Approximate values: calculated results with some random noise added.

Density functional theory with approximate DFT-HSE06 puts the transition level ε(0/+1) measured from the VBM for B on Si's site in HfSiO4 (I41/amd) at about 0.46 eV.
For oxygen-site carbon in ordered Hf$_{0.5}$Zr$_{0.5}$O$_2$ (No. 7, alloy in an ordered configuration), the transition level ε(-2/+2) measured from the VBM at the approximate DFT-r2SCAN level of theory is about 2.22 eV.
Entry for In on Hf's site next to S on O's site in monoclinic HfO2 (P21/c) (remark: In_Hf–S_O(+5) can rearrange into a lower defect; In_Hf–S_O(+5) may not be converged; a level of In_Hf–S_O may be missing): approximate DFT-HSE06 transition level ε(+3/+5) measured from the VBM = about 1.29 eV.
Modelling a defect pair of substitutional phosphorus and substitutional phosphorus in cubic diamond (carbon) (remark: P_C–P_C(0) has rearranged away from the named sites; the host may rearrange around P_C–P_C(0)) with approximate DFT-HSE06, one finds that the transition level ε(0/+2) measured from the VBM is about 2.39 eV.
Question: For hafnium-site strontium in ordered Hf$_{0.5}$Zr$_{0.5}$O$_2$ (No. 7, alloy in an ordered configuration) (remark: the host may rearrange around Sr_Hf(+1)), what is the transition level ε(0/+1) measured from the VBM in approximate DFT-HSE06? Answer: 0.34 eV.
